Estimated by a model fitted to DFT

Q: What does surrogate r2SCAN+rVV10 give for P63/mmc Mo2GaC(0001) on I-42d CuBSe2(110) (remark: this method failed a lab check: work of separation)?
A: The separation work is 2.96 J m⁻².

Task: estimate the surrogate r2SCAN+rVV10 result for Cd(0001)/WC-terminated ζ-Fe2N-type W₂C(110) (remark: this method has passed no lab check, and failed one on pairs that react).
Answer: ideal work of separation (W_sep) 2.05 J m⁻²

Q: What does surrogate r2SCAN+rVV10 give for R-3m Sr2NBr(10-14) on F-43m LiZnN(110)?
A: The separation work is 0.96 J m⁻².

Q: What does surrogate r2SCAN+rVV10 give for Fm-3m LiF(100) on Fm-3m CaSe(100)?
A: The separation work is 0.39 J m⁻².

Q: What does surrogate r2SCAN+rVV10 give for a NbIr(100) (P4/mmm)/TaB₂(0001) (P6/mmm) stack?
A: The separation work is 5.8 J m⁻².

Task: estimate the surrogate r2SCAN+rVV10 result for a TiAl(101) (P4/mmm)/AlAsO₄(10-12) (P3₁21) stack (remark: this method failed a lab check: work of separation).
Answer: separation work 2.9 J m⁻²

Task: estimate the surrogate r2SCAN+rVV10 result for a VP(10-10) (P6₃/mmc)/InTe(111) (Fm-3m) stack.
Answer: separation work 1.1 J m⁻²

Task: estimate the surrogate r2SCAN+rVV10 result for Pm-3m TmMg(100) on I4/mcm Hf2Si(211).
Answer: separation work 2.69 J m⁻²

Q: What does surrogate r2SCAN+rVV10 give for a Co₂AlSi₂(0001) (P-3m1)/GdTaO₄(010) (P2/c) stack (remark: this method failed a lab check: work of separation)?
A: The separation work is 0.99 J m⁻².

Task: estimate the surrogate r2SCAN+rVV10 result for Pt(111)/anti-CdI2-type Ta₂C(01−11) (remark: this method has passed no lab check, and failed one on pairs that react).
Answer: ideal work of separation (W_sep) 4.69 J m⁻²

Q: What does surrogate r2SCAN+rVV10 give for a Sr₂Ru₃O₁₀(100) (C2/m)/Pt₂Ge(10-10) (P-62m) stack?
A: The separation work is 1.53 J m⁻².

Q: What does surrogate r2SCAN+rVV10 give for a SnS₂(0001) (P-3m1)/SnO(001) (P4/nmm) stack?
A: The separation work is 0.25 J m⁻².

Task: estimate the surrogate r2SCAN+rVV10 result for a CoSi(100) (P2₁3)/GaSb(100) (F-43m) stack (remark: this method failed a lab check: work of separation).
Answer: separation work 1.9 J m⁻²

Task: estimate the surrogate r2SCAN+rVV10 result for a Nb₃Sn(110) (Pm-3n)/NdZn(110) (Pm-3m) stack.
Answer: separation work 3.12 J m⁻²

Q: What does surrogate r2SCAN+rVV10 give for a Pd₁₆S₇(110) (I-43m)/HfO₂(110) (Fm-3m) stack (remark: this method failed a lab check: work of separation)?
A: The separation work is 1.42 J m⁻².

Task: estimate the surrogate r2SCAN+rVV10 result for a V₃Sn(100) (Pm-3n)/TiSi(210) (Pnma) stack.
Answer: separation work 3.55 J m⁻²